Approximate values from a learned model for possibly hypothetical materials:

KRbSn2SbAs (P31c) was studied in ML-HSE06, where its estimated Eg (direct) equals 0.64 eV.
CoHfF6 (R-3m) was studied in ML-HSE06, where its estimated Eg (direct) equals 5.25 eV.
Na2SiAs2 (Ibam) was studied in ML-HSE06, where its estimated Eg (direct) equals 1.73 eV.
Tl2CdF4 (I4/mmm) was studied in ML-r2SCAN+U, where its estimated Eg (direct) equals 4.03 eV.
SrCaMnSe3 (Cmcm) was studied in ML-HSE06, where its estimated Eg (direct) equals 2.93 eV.
Cu2MgF8 (C2/m) was studied in ML-r2SCAN+U, where its estimated Eg (direct) equals 1.57 eV.
C5H16CdCl2O9Te2 (P-1) was studied in ML-HSE06, where its estimated Eg (direct) equals 5.39 eV.
Cs3TiOF5 (I4mm) was studied in ML-optB86b-vdW, where its estimated Eg (direct) equals 4.09 eV.